Surrogate-model predictions (not first-principles results)

At the ML-r²SCAN level, LaFe<sub>7</sub>Al<sub>5</sub> in Imm2, #44 shows a plasma frequency of 3.0 eV.
At the ML-r²SCAN level, ScTaC<sub>2</sub> in P6<sub>3</sub>/mmc, #194 shows a plasma frequency of 3.1 eV.
According to ML-r²SCAN, Hf<sub>2</sub>Zr<sub>2</sub>TaFe<sub>2</sub>Ru in C2/m, #12 has a plasma frequency of 3.5 eV.
At the ML-r²SCAN level, Sr<sub>6</sub>Ti<sub>9</sub>Si<sub>10</sub>N<sub>6</sub> in Amm2, #38 shows a plasma frequency of 2.0 eV.
At the ML-r²SCAN level, La<sub>6</sub>Ir<sub>3</sub>Pt in P2<sub>1</sub>/m, #11 shows a plasma frequency of 2.0 eV.
At the ML-r²SCAN level, PtPd<sub>4</sub>Zn<sub>2</sub> in R-3m, #166 shows a plasma frequency of 5.3 eV.
At the ML-r²SCAN level, LaY<sub>3</sub>Cu<sub>2</sub>Ge<sub>6</sub> in P-6m2, #187 shows a plasma frequency of 3.3 eV.
According to ML-r²SCAN, WReCo<sub>2</sub>B<sub>2</sub> in Pmn2<sub>1</sub>, #31 has a plasma frequency of 2.7 eV.
According to ML-r²SCAN, BaLaAl<sub>2</sub> in Amm2, #38 has a plasma frequency of 2.1 eV.
According to ML-r²SCAN, Sc<sub>7</sub>AlNi<sub>2</sub> in Fddd, #70 has a plasma frequency of 1.4 eV.
At the ML-r²SCAN level, CaAl2Zn2Ag in P-3m1 shows a plasma frequency of 5.8 eV.
According to ML-r²SCAN+rVV10, Y<sub>5</sub>SnSe<sub>4</sub> in I4/m, #87 has a plasma frequency of 4.5 eV.
At the ML-r²SCAN level, ZrPd6In in P4/mmm shows a plasma frequency of 3.7 eV.
At the ML-r²SCAN level, ScPtGa in Cmcm shows a plasma frequency of 4.5 eV.
At the ML-r²SCAN level, PuPd<sub>2</sub>Si<sub>2</sub> in I4/mmm, #139 shows a plasma frequency of 3.2 eV.
At the ML-r²SCAN level, Ba2Pd4Si3 in Cmce shows a plasma frequency of 3.0 eV.
At the ML-r²SCAN, from the Fermi surface level, Cu<sub>2</sub>AuZn<sub>4</sub> in P2, #3 shows a mean plasma frequency of 6.6 eV.
According to ML-r²SCAN, RhZnIn<sub>2</sub> in P4<sub>2</sub>/mnm, #136 has a plasma frequency of 3.6 eV.
At the ML-r²SCAN level, LaTiRh<sub>2</sub>Al<sub>2</sub>Ni<sub>2</sub> in P4mm, #99 shows a plasma frequency of 3.4 eV.
According to ML-r²SCAN, Pd<sub>12</sub>CuAg<sub>3</sub> in P4/mmm, #123 has a plasma frequency of 5.6 eV.
According to ML-r²SCAN, Ta<sub>18</sub>Ti<sub>4</sub>SnMo<sub>6</sub>Pd<sub>6</sub> in Pmc2<sub>1</sub>, #26 has a plasma frequency of 2.6 eV.
At the ML-r²SCAN level, Ag<sub>3</sub>VRu in C2/m, #12 shows a plasma frequency of 3.5 eV.
According to ML-r²SCAN, MgFe<sub>2</sub>Co in F-43m, #216 has a plasma frequency of 6.0 eV.
At the ML-r²SCAN level, SnNi<sub>9</sub>Mg<sub>2</sub> in Fm-3m, #225 shows a plasma frequency of 3.6 eV.
According to ML-r²SCAN, Bi<sub>4</sub>AsSe<sub>7</sub> in P-3m1, #164 has a plasma frequency of 1.5 eV.
According to ML-r²SCAN, Y<sub>3</sub>FeOS in P2<sub>1</sub>/m, #11 has a plasma frequency of 1.6 eV.
At the ML-r²SCAN, from the Fermi surface level, CuTe2 in P-3m1 shows a mean plasma frequency of 7.5 eV.
According to ML-r²SCAN, Ca<sub>3</sub>CoIn<sub>3</sub>Sn<sub>2</sub> in P-62m, #189 has a plasma frequency of 2.6 eV.
At the ML-r²SCAN level, Ti<sub>4</sub>AlInHg<sub>4</sub> in P6<sub>3</sub>/mmc, #194 shows a plasma frequency of 2.3 eV.
At the ML-r²SCAN level, SnNi<sub>2</sub>IrC in P4/mmm, #123 shows a plasma frequency of 4.0 eV.
According to ML-r²SCAN, In<sub>4</sub>Au<sub>5</sub>Sb in P4/mmm, #123 has a plasma frequency of 7.3 eV.
At the ML-r²SCAN, from the Fermi surface level, Tc<sub>4</sub>Os<sub>4</sub>BN in P-6m2, #187 shows a mean plasma frequency of 5.4 eV.